## Hf5Y [P-62m]
ML-r²SCAN results
shear modulus: 55 GPa

## amorphous Mg48Ga26Sb19In7 oxide
ML-r2SCAN+rVV10 results
remark: a learned potential made the glass
Young's modulus: 120 GPa

## monolayer MoSi2N4 on Al(110)
ML-r2SCAN+rVV10 results
unrelaxed work of separation: 0.28 J/m²

## W, dilute-limit Ru incorporation
ML-r²SCAN results
heat of solution from its element: 0.86 eV